Machine-learned estimates follow: all values approximate what the named method would give, and none is a calculation or measurement. Some random noise has been added.

What does ML-r²SCAN give for the minimum segregation energy (interface minus semiconductor interior, at the most favourable site) of H at an interstitial site at the interface between ZrVSi and Si(100) (remark: an idealized interface)? -1.48 eV.
With the ML-r²SCAN functional, the relaxed separation energy per unit area for Sr(111) on W-terminated WC(0001) with 4.3e14 atoms/cm² of Cl trapped beneath the film (remark: not checked against measurements) works out to 1.72 J/m^2.
With ML-HSE, the binding energy (neutral pair from neutral constituents, positive if bound) for an arsenic–iron defect pair (As_N–Fe_i) in wurtzite GaN is 1.4 eV.
Using ML-HSE, we find that the association energy (energy released on pairing) for neutral defects for the (Ni_Ge–Bᵢ) defect complex in Ge is 2.6 eV.
The ML-HSE value of the binding energy (drop in energy from two distant neutral defects to one neutral pair) for monolayer MoSe2 containing Si substituting for Se and one Pt atom in place of a host Mo atom as nearest neighbours is about 1.10 eV.
ML-HSE E_b (isolated defects minus complex) for neutral defects for a Cl–vacancy defect pair (Cl_i–V_Al) in rhombohedral AlLaO3 (No. 167): about 4.3 eV.
Going by ML-r²SCAN, the interfacial work of separation for Ir(111) in contact with KCl(001) across an interface containing 0.33 ML of H (remark: not checked against measurements) should be 0.04 J/m^2.
System: the ScIr/Si(110) interface with interstitial Ta (remark: an idealized interface); functional: ML-r²SCAN; segregation energy (negative when the best interface site is more stable than a site inside the semiconductor): about -2.00 eV.
In the ML-HSE description of one vanadium atom in an interstitial position added to a vacancy with four Bi on neighbouring lattice sites in diamond-cubic Ge (Fd-3m), the interstitial detachment energy (cost of moving the added interstitial far from the cluster, all species neutral) is about 1.10 eV.
ML-HSE complex binding energy for neutral pair from neutral constituents (positive if bound) for the (Mo_Ge–Re_Ge) defect complex in Ge: 1.80 eV.
This section concerns Fe substituting for Ge neighboring Re substituting for Ge in zinc-blende Si₀.₅Ge₀.₅ (F4̄3m, No. 216, modeled as an ordered alloy), whose association energy (energy released on pairing) for neutral pair from neutral constituents in ML-HSE is 0.66 eV.
ML-r²SCAN puts the energy of segregation (dopant at the optimal interface site minus dopant in the semiconductor) for the Ga-on-Si substitution in the interfacial region of Al0.6Si0.4O1.7/Si(100) (remark: an idealized interface; a learned potential made the glass) at 0.5 eV.
Here the interstitial detachment energy (cost of moving the added interstitial far from the cluster, all species neutral) for the defect in diamond-cubic Ge (Fd-3m) made by adding one Ru atom in an interstitial position to a single Sb2V defect is given by ML-HSE as about 2.9 eV.
The predicted dopant segregation energy (positive if the dopant prefers the semiconductor interior to every interface site) for interstitial Cr at the junction of Mg2La (relaxed from COD 2206344) and Si(111) (remark: an idealized interface), using ML-r²SCAN, is about -1.7 eV.
We consider Au_Ge–Mn_i in zinc-blende Si0.5Ge0.5 (an ordered alloy), for which the ML-HSE binding energy for neutral pair from neutral constituents (positive = bound) is 1.3 eV.
Modelling the W(110)/Mo-terminated Mo2B(001) boundary decorated with 6.5 atoms of C per square nanometre (remark: this method has passed no lab check, and failed one on pairs that react) with ML-r2SCAN+rVV10, one finds that the relaxed work of separation is 5.11 J/m^2.
In ML-r²SCAN, the interface segregation energy (referenced to the dopant inside the semiconductor, negative if the best interface site attracts it) associated with ScCo on Si(110) with Mn at an interstitial site at the interface (remark: an idealized interface) is -1.9 eV.
